Surrogate-model predictions

TaS2(0001) (P63/mmc) deposited on InPO4(001) (Cmcm) by ML-estimated r2SCAN+rVV10 (remark: this method failed a lab check: work of separation) → W_sep 0.54 J/m²
Hf5Te4(110) (I4/m) deposited on Pd4Se(110) (P-421c) by ML-estimated r2SCAN+rVV10 → W_sep 2.53 J/m²
I-42d AgAlTe2(110) on R-3c GaF3(10-14) by ML-estimated r2SCAN+rVV10 → W_sep 0.87 J/m²
MnPd(001) (P4/mmm) deposited on NbIr3(111) (Pm-3m) by ML-estimated r2SCAN+rVV10 → W_sep 4.49 J/m²
I4/mcm Zr2Ni(110) on Pm-3m NbRh3(100) by ML-estimated r2SCAN+rVV10 → W_sep 5.14 J/m²
TaSe3(10-1) (P21/m) deposited on PtAl(111) (P213) by ML-estimated r2SCAN+rVV10 → W_sep 0.86 J/m²
Co2FeAl(110) (Fm-3m) deposited on Rh(110) (Fm-3m) by ML-estimated r2SCAN+rVV10 → W_sep 4.32 J/m²
MgCu2(110) (Fd-3m) deposited on LaInO3(001) (Pnma) by ML-estimated r2SCAN+rVV10 (remark: this method failed a lab check: work of separation) → W_sep 1.72 J/m²
Al(111) on MoB(112) (α-MoB structure) by ML-estimated r2SCAN+rVV10 (remark: this method has passed no lab check, and failed one on pairs that react) → W_sep 3.07 J/m²
SrPd2(100) (Fd-3m) deposited on Bi2GeO5(100) (Cmc21) by ML-estimated r2SCAN+rVV10 (remark: this method failed a lab check: work of separation) → W_sep 1.65 J/m²
GaP(110) (F-43m) deposited on Dy2O3(110) (Ia-3) by ML-estimated r2SCAN+rVV10 → W_sep 1.41 J/m²
ScPd3(110) (Pm-3m) deposited on La2O3(110) (Ia-3) by ML-estimated r2SCAN+rVV10 (remark: this method failed a lab check: work of separation) → W_sep 2.07 J/m²
P21/c Pd7Se2(001) on I-4 Zr3Te(110) by ML-estimated r2SCAN+rVV10 → W_sep 4.72 J/m²
CuAl(001) (C2/m) deposited on CoSi2(111) (Fm-3m) by ML-estimated r2SCAN+rVV10 → W_sep 2.54 J/m²
Po(100) (Pm-3m) deposited on Ge(110) (Fd-3m) by ML-estimated r2SCAN+rVV10 (remark: this method failed a lab check: work of separation) → W_sep 0.92 J/m²
NbIr3(100) (Pm-3m) deposited on Ni2In3(0001) (P-3m1) by ML-estimated r2SCAN+rVV10 → W_sep 3.46 J/m²
K(110) on PdCoO2(01−12) (delafossite structure) by ML-estimated r2SCAN+rVV10 (remark: this method has passed no lab check, and failed one on pairs that react) → W_sep 1.16 J/m²
K2O(110) (Fm-3m) deposited on PrScO3(100) (Pnma) by ML-estimated r2SCAN+rVV10 → W_sep 1.01 J/m²
Ni3S2(21-31) (R32) deposited on Bi2O2Te(103) (I4/mmm) by ML-estimated r2SCAN+rVV10 (remark: this method failed a lab check: work of separation) → W_sep 0.59 J/m²
P63/mmc Nb2AlC(0001) on Pbcn Mo2C(101) by ML-estimated r2SCAN+rVV10 → W_sep 4.94 J/m²
Nb5Te4(110) (I4/m) deposited on Ta3N5(001) (Cmcm) by ML-estimated r2SCAN+rVV10 (remark: this method failed a lab check: work of separation) → W_sep 1.02 J/m²
NdTe(100) (Fm-3m) deposited on Ta(110) (Im-3m) by ML-estimated r2SCAN+rVV10 → W_sep 2.14 J/m²
P63/mmc MoS2(0001) on R-3m Ca2AsI(0001) by ML-estimated r2SCAN+rVV10 → W_sep 0.18 J/m²
PdCu3(110) (Pm-3m) deposited on Gd2Sn2O7(110) (Fd-3m) by ML-estimated r2SCAN+rVV10 (remark: this method failed a lab check: work of separation) → W_sep 1.45 J/m²
Pnma Ni2Ge(101) on Cmcm BaCu4S3(011) by ML-estimated r2SCAN+rVV10 (remark: this method failed a lab check: work of separation) → W_sep 1.65 J/m²
Al2TiO5(010) (Cmcm) deposited on Ge(111) (Fd-3m) by ML-estimated r2SCAN+rVV10 → W_sep 1.18 J/m²
MnAl(001) (P4/mmm) deposited on GdScO3(110) (Pnma) by ML-estimated r2SCAN+rVV10 (remark: this method failed a lab check: work of separation) → W_sep 1.64 J/m²
Zr(10-10) (P63/mmc) deposited on RbCl(100) (Fm-3m) by ML-estimated r2SCAN+rVV10 (remark: this method failed a lab check: work of separation) → W_sep 0.58 J/m²
Ti2GaC(0001) (P63/mmc) deposited on Ta2C(0001) (P-3m1) by ML-estimated r2SCAN+rVV10 → W_sep 5.57 J/m²
NbRh3(111) (Pm-3m) deposited on Ac2O3(0001) (P-3m1) by ML-estimated r2SCAN+rVV10 (remark: this method failed a lab check: work of separation) → W_sep 2.02 J/m²
LaZn(110) (Pm-3m) deposited on PtSn(10-11) (P63/mmc) by ML-estimated r2SCAN+rVV10 → W_sep 2.87 J/m²
Pm-3m YPd3(111) on P-3m1 Ba5Ta4O15(0001) by ML-estimated r2SCAN+rVV10 (remark: this method failed a lab check: work of separation) → W_sep 1.5 J/m²